Learned estimates of DFT results for real and hypothetical materials (not first-principles results):

compound	functional	remark	result
AgNbO₃/Ba₀.₅Sr₀.₅Hf₀.₂₅Ti₀.₇₅O₃ interface, coherently strained to (001)-oriented BaZr₀.₇₅Sn₀.₂₅O₃	an ML model of a dielectric-dependent hybrid+SOC	this method failed a lab check	conduction band offset of Ba₀.₅Sr₀.₅Hf₀.₂₅Ti₀.₇₅O₃ with respect to AgNbO₃ 0.56 eV
SrTiO₃/LaY₀.₅Al₀.₅O₃ interface, coherently strained to (001)-oriented K₀.₅Ag₀.₅TaO₃	an ML model of a dielectric-dependent hybrid+SOC	this method failed a lab check	conduction band offset of LaAl₀.₅Y₀.₅O₃ with respect to SrTiO₃ 3.01 eV
NaSbO₃/SrTi₀.₅Sn₀.₅O₃ interface, coherently strained to (001)-oriented SrHf₀.₂₅Ti₀.₇₅O₃	an ML model of a dielectric-dependent hybrid+SOC	this method failed a lab check	conduction band offset of SrSn₀.₅Ti₀.₅O₃ with respect to NaSbO₃ 2.67 eV
β-Ga₁.₂₅Al₀.₇₅O₃/β-Ga₀.₅Al₁.₅O₃ interface, coherently strained to (001)-oriented β-Al₀.₂₅In₀.₂₅Ga₁.₅O₃	an ML model of a dielectric-dependent hybrid+SOC	this method failed a lab check	conduction band offset of β-Al₁.₅Ga₀.₅O₃ with respect to β-Al₀.₇₅Ga₁.₂₅O₃ 0.62 eV
PbTi₀.₂₅Hf₀.₇₅O₃/LaScO₃ interface, coherently strained to (001)-oriented PbSn₀.₅Ti₀.₅O₃	an ML model of a dielectric-dependent hybrid+SOC	this method failed a lab check	conduction band offset of LaScO₃ with respect to PbHf₀.₇₅Ti₀.₂₅O₃ 2.03 eV
β-Al1.5In0.5O3/β-Al1.25In0.25Ga0.5O3 on β-Ga2O3(001)	an ML model of a dielectric-dependent hybrid+SOC	this method failed a lab check	conduction band offset of β-Al₁.₂₅In₀.₂₅Ga₀.₅O₃ with respect to β-Al₁.₅In₀.₅O₃ -0.15 eV
K0.5Na0.5TaO3/Ba0.5Pb0.5TiO3 on Ba0.5Ca0.5HfO3(001)	an ML model of a dielectric-dependent hybrid+SOC	this method failed a lab check	conduction band offset of Ba₀.₅Pb₀.₅TiO₃ with respect to K₀.₅Na₀.₅TaO₃ -0.38 eV
KSb₀.₅Ta₀.₅O₃/CaTi₀.₅Hf₀.₅O₃ interface, coherently strained to (001)-oriented BaSnO₃	an ML model of a dielectric-dependent hybrid+SOC	this method failed a lab check	conduction band offset of CaHf₀.₅Ti₀.₅O₃ with respect to KTa₀.₅Sb₀.₅O₃ 0.32 eV
β-Al₀.₅In₀.₂₅Ga₁.₂₅O₃/β-Ga₀.₅Al₁.₅O₃ interface, coherently strained to (010)-oriented β-Ga₂O₃	an ML model of a dielectric-dependent hybrid+SOC	this method failed a lab check	conduction band offset of β-Al₁.₅Ga₀.₅O₃ with respect to β-Al₀.₅In₀.₂₅Ga₁.₂₅O₃ 1.24 eV
Pb₀.₅Ca₀.₅TiO₃/Na₀.₅K₀.₅SbO₃ interface, coherently strained to (001)-oriented SrTiO₃	an ML model of a dielectric-dependent hybrid+SOC	this method failed a lab check	conduction band offset of K₀.₅Na₀.₅SbO₃ with respect to Ca₀.₅Pb₀.₅TiO₃ -1.74 eV
SrSnO₃/PbTi₀.₇₅Hf₀.₂₅O₃ interface, coherently strained to (001)-oriented KNbO₃	an ML model of a dielectric-dependent hybrid+SOC	this method failed a lab check	conduction band offset of PbHf₀.₂₅Ti₀.₇₅O₃ with respect to SrSnO₃ -0.34 eV
BaTi₀.₅Zr₀.₅O₃/BaSnO₃ interface, coherently strained to (001)-oriented K₀.₅Na₀.₅Ta₀.₇₅Nb₀.₂₅O₃	an ML model of a dielectric-dependent hybrid+SOC	this method failed a lab check	conduction band offset of BaSnO₃ with respect to BaZr₀.₅Ti₀.₅O₃ -1.00 eV